ML-DFT-r2SCAN gives Hf2Ta3Ti3Co4 (space group Fmm2) a plasma frequency of 2.39 eV.

ML-DFT-r2SCAN gives Zr3PdPt2Zn2Al (space group P6_3/mmc) an elastic shear modulus of 56 GPa.

ML-r2SCAN and r2SCAN+rVV10 predicts that Cs5SnBiP2 (space group P2_1/c) has an electronic dielectric constant of 6.65.

ML-DFT-r2SCAN gives BiGeSe (110) (space group P2_13) an O adsorption energy (r2SCAN) of 0.41 eV.

ML-DFT-r2SCAN gives BaCa2MgSi2O8 (space group P-3) a m_h* of 5.1 mₑ.

ML-DFT-r2SCAN predicts that Y8C3OS4 (01-18) (space group R-3m) has a vacuum work function of 2.38 eV.

ML-DFT-r2SCAN gives Nb5Ru4B (space group C2/m) an elastic shear modulus of 93 GPa.

ML-DFT-r2SCAN predicts that the Si–Zr antisite pair in Ta2Zr3Si (space group P6_3/mmc) (charge: 0) has a ΔE for site exchange of a nearby atom pair of 1.61 eV.

ML-r2SCAN+rVV10 predicts that CdAlSbSe (space group Pmn2_1) has an isotope-pure κ_ph at T = 300 K, averaged over directions (BTE, r2SCAN) of 6.4 W m-1 K-1.

ML-DFT-r2SCAN gives the crystalline Zr3Ta–a-HfO2 interface, interfacial oxygen 4.5 nm⁻² (remark: a learned potential made the glass) an ideal work of separation with unrelaxed surfaces of 3.45 J/m2.

ML-r2SCAN+rVV10 with HSE06 band edges gives 1L-arsenene/IrO2(110) (remark: this method failed a lab check) a barrier height Φ_Bn of 0.66 eV.

ML-r2SCAN+rVV10 predicts that Ir(100) deposited on Cu2HgSiTe4(001) (remark: this method failed a lab check) has an interface separation energy of 2.52 J/m2.

ML-DFT-r2SCAN gives Nb11Ge4Ga9 (010) (space group Cmmm) a surface energy of 1.59 J/m2.

ML-DFT-r2SCAN predicts that RuAl14 (space group P42/mnm) has a plasma frequency of 4.47 eV.

ML-DFT-HSE06 predicts that Se at the S position in CaB4S7 (space group Pmn2_1) (remark: further charges may be stable) has a (1-/0) acceptor level above the valence band of 3.27 eV.

ML-r2SCAN+rVV10 predicts that Hf(0001) deposited on CuInS2(101) (remark: this method failed a lab check) has an interface separation energy of 3.09 J/m2.

ML-DFT-HSE06 gives Y2TaGeBiO9 (space group P312) a predicted energy band gap of 4.26 eV.

ML-DFT-r2SCAN predicts that Sc12GeO20 (130) (space group I-4) has a valence band maximum below the vacuum level of 6.06 eV.

ML-DFT-r2SCAN predicts that amorphous In46Y31Ag23 oxide (remark: a learned potential made the glass) has a zero-frequency dielectric constant of 17.3.

ML-DFT-HSE06 gives Tl2AgSbF6 (321) (space group Fm-3m) (from the bulk band edges) a valence band maximum below the vacuum level of 5.84 eV.

ML-DFT-r2SCAN gives CaGa2O4 (space group P1) an α_V/3 at 300 K of 6.8 ppm/°C.

ML-DFT-r2SCAN predicts that a neutral Hf-site vacancy in DyHfSi (space group P4/nmm) (Hf-rich) has a formation energy E_f of 2.82 eV.

ML-r2SCAN+rVV10 gives amorphous Sb73B27 oxynitride with 90% N (remark: a learned potential made the glass) a tensile modulus of 60 GPa.

ML-r2SCAN+rVV10 with HSE06 band edges gives Fm-3m Pt(111) on P-4m2 InGaSb2(001) [zincblende (100)] (remark: this method failed a lab check) a barrier height Φ_Bn of 0.09 eV.

ML-HSE06 on a learned potential's paths gives migration of the Cd vacancy in Zn2CdS3 (space group Cc) (ion charge: 2, path: the easiest) a diffusion barrier of 1.05 eV.

ML-DFT-r2SCAN gives Sr2ZnO3 (10-12) (space group P-3m1) (from the bulk band edges) a valence band maximum below the vacuum level of 4.01 eV.

ML-HSE06, on the structure from r2SCAN predicts that Eu2O3 (space group Ia-3) has an optical dielectric constant ε_∞ calculated with HSE06 of 3.93.

ML-DFT-r2SCAN gives Ba2Pd6NiB (space group C2) an elastic shear modulus of 29.6 GPa.

ML-DFT-HSE06 gives C10H22N4O8 (space group P1) a predicted energy band gap of 5.59 eV.

ML-r2SCAN+rVV10 predicts that amorphous Sn19As6Te32S43 (remark: a learned potential made the glass) has a material density of 4.56 g/cm^3.

ML-r2SCAN+rVV10 gives PaHSeBr (space group R3m) a bulk modulus B_0 of 33.0 GPa.

ML-DFT-r2SCAN predicts that V3Sn deposited on Ga2AsP(001) has an interfacial energy γ of 0.44 J/m2.